Estimated by a model fitted to DFT

ML-predicted r²SCAN+rVV10 run on PrHg(100) (Pm-3m) deposited on ZrB2(0001) (P6/mmm) finished: work of separation = 4 J/m²
ML-predicted r²SCAN+rVV10 run on P63mc Ru7B3(10-10) on Pm-3m HoTl(100) finished: work of separation = 4.4 J/m²
ML-predicted r²SCAN+rVV10 run on Ni(110) (Fm-3m) deposited on Bi2Ir2O7(111) (Fd-3m) finished: work of separation = 2.5 J/m²
ML-predicted r²SCAN+rVV10 run on NbIr3(100) (Pm-3m) deposited on RbCl(110) (Fm-3m) (remark: this method failed a lab check: work of separation) finished: work of separation = 0.6 J/m²
ML-predicted r²SCAN+rVV10 run on Nb3Sn(110) (Pm-3n) deposited on LuRh2(100) (Fd-3m) finished: work of separation = 4.8 J/m²
ML-predicted r²SCAN+rVV10 run on I41/amd ThCl4(001) on I4/mmm Ba3In2O6(001) finished: work of separation = 0.8 J/m²
ML-predicted r²SCAN+rVV10 run on ZrNi3(10-10) (P63/mmc) deposited on Th(100) (Fm-3m) finished: work of separation = 3.7 J/m²
ML-predicted r²SCAN+rVV10 run on W(110) (Im-3m) deposited on Na(110) (Im-3m) finished: work of separation = 1.5 J/m²